Estimates for ideal, clean interfaces

{"compound": "Mo3Te4(01-12) [R-3] on top of Ba3MgNb2O9(11-20) [P-3m1]", "method": "ML-predicted r2SCAN+rVV10", "remark": "this method failed a lab check: work of separation", "work of separation [J/m²]": 0.83}
{"compound": "P63/mmc Mo2GaC(10-12) on Fm-3m Pb(111)", "method": "ML-predicted r2SCAN+rVV10", "work of separation [J/m²]": 1.82}
{"compound": "ScPd3(111) [Pm-3m] on top of Pb(111) [Fm-3m]", "method": "ML-predicted r2SCAN+rVV10", "work of separation [J/m²]": 2.19}
{"compound": "P63/mcm Ta5N6(0001) on P63/mmc Ta4AlC3(0001)", "method": "ML-predicted r2SCAN+rVV10", "work of separation [J/m²]": 2.64}
{"compound": "ZrTe3(001) [P21/m] on top of ZrW2(100) [Fd-3m]", "method": "ML-predicted r2SCAN+rVV10", "work of separation [J/m²]": 2.44}
{"compound": "YPtSb(110) [F-43m] on top of RbTmS2(10-11) [R-3m]", "method": "ML-predicted r2SCAN+rVV10", "work of separation [J/m²]": 0.98}
{"compound": "InBi(001) [P4/nmm] on top of YB12(100) [Fm-3m]", "method": "ML-predicted r2SCAN+rVV10", "work of separation [J/m²]": 1.01}
{"compound": "Pnma SrCaGe(101) on I-42d AgGaS2(110)", "method": "ML-predicted r2SCAN+rVV10", "work of separation [J/m²]": 1.47}